ML estimates for possibly hypothetical materials (not calculations)

When Ga4Sb2P (R-3m, No. 166) is calculated with ML-r2SCAN+rVV10, the incompressibility is 56 GPa.
When Ca2La3 (Cmce) is calculated with ML-r²SCAN, the shear modulus is 12 GPa.
We ran ML-HSE on PaCs2Br5Cl (I4mm, No. 107) and found that its estimated energy band gap is 3.4 eV.
We ran ML-r²SCAN on Hf3Be2Zn2K2O11 (Imma, No. 74) (at T = 300 K) and found that its lattice thermal conductivity κ_pure of isotopically pure material is 3.1 W m-1 K-1.
When Bi3Ra10K5Sb2I10 (P-3m1, No. 164) is calculated with ML-HSE, the estimated energy band gap is 1.2 eV.
When Br_O in ordered Ba1.5Sr0.5ZnWO6 (R3m, No. 160) (at the allowed chemical potentials that minimize its formation energy) is calculated with ML-r2SCAN with HSE06 band edges (remark: further charges may be stable), the defect formation energy E^f for a mid-gap Fermi level is 1.8 eV.
We ran ML-r²SCAN on Zn5Rh2Sc4 (P2/m, No. 10) and found that its shear modulus is 31 GPa.
We ran ML-r2SCAN+D3 on melt-quenched amorphous SeS (atomic ratio Se:S = 15:85) (remark: a learned potential made the glass) and found that its estimated band gap excluding tail states is 2.4 eV.